Approximate values from a learned model for known or invented materials (not first-principles results).

Within ML-r2SCAN+rVV10, averaged at 300 K, ZrGa2BiN2O10 (P21/m) is found to have an average hole effective mass of 6.9 mₑ.

K2Cu4O3 (I4/mmm) was studied in ML-r2SCAN+U, where its effective mass of a hole (m*h) equals 3.3 mₑ.

Y5LiS8 (I-4) was studied in ML-r2SCAN, where its effective mass of a hole (m*h) equals 1.06 mₑ.

Within ML-r2SCAN, Cs2Si3 (Cmcm) is found to have an effective mass of a hole (m*h) of 0.89 mₑ.

C8H10Cl3BiLu (P-1) was studied in ML-r2SCAN+rVV10, where its effective mass of a hole (m*h) equals 4.4 mₑ.

BaAlNpO6 (C2) was studied in ML-r2SCAN+U, where its effective mass of a hole (m*h) equals 4.4 mₑ.

Tl4P4Pb4S3O (F-43m) was studied in ML-r2SCAN, where its effective mass of a hole (m*h) equals 0.55 mₑ.

Within ML-r2SCAN, Al35P36H3 (P3m1) is found to have an effective mass of a hole (m*h) of 1.16 mₑ.

Within ML-r2SCAN+rVV10, Rb2NbCl6 (I4/mmm) is found to have an effective mass of a hole (m*h) of 7.4 mₑ.

Within ML-r2SCAN, LiAgAlF5 (C2/c) is found to have an effective mass of a hole (m*h) of 16.1 mₑ.

Mg2VN3 (C2/c) was studied in ML-r2SCAN, where its effective mass of a hole (m*h) equals 0.67 mₑ.

MoB2S4 (P3) was studied in ML-r2SCAN+rVV10, where its effective mass of a hole (m*h) equals 0.96 mₑ.

Sn4SiO6 (Cc) was studied in ML-r2SCAN+rVV10, where its effective mass of a hole (m*h) equals 1.49 mₑ.

Within ML-r2SCAN+rVV10, RbBa2PaS5 (Immm) is found to have an effective mass of a hole (m*h) of 1.30 mₑ.

Within ML-r2SCAN, Na2H4Ir2O7 (P-1) is found to have an effective mass of a hole (m*h) of 6.7 mₑ.

TmH30C30O8F (P31c) was studied in ML-r2SCAN+rVV10, where its effective mass of a hole (m*h) equals 10.6 mₑ.